Approximate values from a learned model for real and hypothetical materials (not calculations)

We ran ML-r²SCAN on Al3LiB8 [P6/mmm, hexagonal] and found that its bulk elastic modulus is 172 GPa.

We ran ML-r²SCAN on the (10-1) facet of Ti6SiC3 [P2_1/m, monoclinic] and found that its electron work function is 3.89 eV.

When the (113) surface of U2RhAu8 [P4/mmm] is calculated with ML-r²SCAN, the surface energy γ is 1.13 J m-2.

We ran ML-r²SCAN+rVV10 on CuAl2 (211) (I4/mcm) with a Mo5Si3 (110) (I4/mcm) overlayer (remark: this method failed a lab check) and found that its work per unit area to separate the interface into two free surfaces is 3.56 J m-2.

We ran ML-r²SCAN+rVV10 on the NiAl (110)/1L-InSe junction and found that its unrelaxed work of separation W_sep is 0.37 J m-2.

We ran ML-r²SCAN on a-Sc0.44Si0.42Ta0.14O1.85 (remark: a learned potential made the glass) and found that its ΔE_form is -3.22 eV per atom.

When the RhSi/SiGe (110) interface is calculated with ML-r²SCAN, the interface energy is 1.21 J m-2.

We ran ML-r²SCAN+rVV10 with HSE06 band edges on AgTcO4 (112) (I4_1/a) covered by Gd2Ti2O7 (100) (Fd-3m) (remark: 4f levels left out) and found that its valence-band edge of the film above that of the substrate is 0.01 eV.

We ran ML-HSE on TiGeO4 [Cmmm, orthorhombic] and found that its high-frequency relative permittivity is 4.88.

We ran ML-r²SCAN+rVV10 on Ge19H15GaNO3 [P-1] and found that its electron effective mass is 0.79 m_e.

When the v_Al defect in Al2CaTe2S2 [R-3m, rhombohedral] (at the defect's most favorable μ limit) is calculated with ML-r²SCAN+rVV10 with HSE06 band edges (remark: further charges may be stable), the energy of defect formation with the Fermi level at the gap centre is 2.13 eV.

When Zr2Pd on Ga2AsSb(110) is calculated with ML-r²SCAN with HSE06 band edges (remark: this method failed a lab check), the Schottky barrier height for electrons is 0.04 eV.

When v_Se migration in Ni4Cr2Nb3Se14 [P-62m, hexagonal] (ion charge: -2, path: the easiest) is calculated with ML-r²SCAN+rVV10 on a learned potential's paths, the diffusion barrier is 1.41 eV.

When BiNd3LaNa3Se9 [C2/c, monoclinic] is calculated with ML-r²SCAN+rVV10, the electron effective mass is 0.76 m_e.

We ran ML-r²SCAN+rVV10 on BeNaP [P6_3/mmc, hexagonal] and found that its formation energy is -0.57 eV per atom.

When the (11-22) facet of Ta3SbAsRu7 [P6/mmm, hexagonal] is calculated with ML-r²SCAN, the r²SCAN adsorption energy of H is -0.88 eV.